Estimates, from a fitted model

compound | ML-estimated bulk modulus [GPa]
Lu$_{0.4}$Tm$_{0.6}$VO$_4$ = 140
ZnCr2Te4 = 57
Pm-3m Sc0.87Zr0.13F3.1 = 67
P-3m1 Rb3Au2Cl9 = 13
Bi$_{0.8}$In$_{3.2}$GeTe$_7$ = 28
Sr1.01Sn1.01Fe0.009Ni0.001Si0.98O5 = 110
CaCrO$_{3.8}$S$_{0.2}$ (I4$_1$/amd, No. 141) = 90
Na2Fe2B2O7 = 80
EuCuOS = 100
LiAlSi$_2$N$_4$ = 190
Fe$_3$TeCl$_{15}$ = 13
LiW2O6 = 130
NiPd$_2$S$_4$O$_{11}$ = 26
Y1.83In0.17O3 = 150
LaO(ClO3) = 59
Mn0.15Fe0.85 = 140